Within ML-r²SCAN+rVV10, C6H8Be2F6N4 (space group C2/c, monoclinic) is found to have an electron effective mass m_n* (density of states) of 7 m_e.
Within ML-r2SCAN meta-GGA, CsRbLi12VAsO12 (space group C2/m, monoclinic) is found to have an electron effective mass m_n* (density of states) of 10 m_e.
Within ML-r²SCAN+U, cobalt(II) niobate (CoNb2O6) (space group C2/c, monoclinic) is found to have an electron effective mass m_n* (density of states) of 6 m_e.
Within ML-r²SCAN+U+rVV10, Zn(OH)Cl (space group C2/m, monoclinic) is found to have an electron effective mass m_n* (density of states) of 0.4 m_e.
Within ML-r²SCAN+rVV10, Si14H32I4N2Se2 (space group P-1) is found to have an electron effective mass m_n* (density of states) of 2.0 m_e.
C6H4KNO3 (space group P2_1/c, monoclinic) was studied in ML-r²SCAN+rVV10, where its electron effective mass m_n* (density of states) equals 7 m_e.
Within ML-r²SCAN+rVV10, Sr2Pt2Se6 (space group P2_1/c, monoclinic) is found to have an electron effective mass m_n* (density of states) of 1.5 m_e.
Mn4V4O13 (space group P1, triclinic) was studied in ML-r²SCAN+U, where its electron effective mass m_n* (density of states) equals 5 m_e.